# A fitted model's guesses for materials that may not exist (not calculations)

Calculations on AlGaN2(10-10) covered by Ta3B4 with ML-r2SCAN yield an interfacial energy of 2.17 J/m2.
Calculations on CdCsSb [P4/nmm] with ML-r2SCAN+rVV10 (remark: without LO-TO splitting) yield a maximum zone-center phonon frequency (no LO-TO splitting) of 144 1/cm.
With ML-r2SCAN, we obtain for the (331) surface of K2NpHfO6 [Fm-3m] an ionisation energy of 4.83 eV.
With ML-r2SCAN, we obtain for CrLiCs2H6 [Fm-3m] an electron effective mass m* of 1.14 m_0.
Calculations on Ge(111) covered by Ti2Pd with ML-r2SCAN with HSE06 band edges (remark: this method failed a lab check) yield an n-type Schottky barrier height of 0.47 eV.
Calculations on Ga(010) deposited on ZnAl2O4(001) with ML-r2SCAN+rVV10 with HSE06 band edges yield an n-type Schottky barrier height of 2.58 eV.
Calculations on V3Ti/amorphous ZrO2 with ML-r2SCAN (remark: a learned potential made the glass; this method failed a lab check) yield an effective metal work function of 3.85 eV.
With ML-r2SCAN, we obtain for Sr2Co2O7 [Fd-3m] an E_form of -1.55 eV/atom.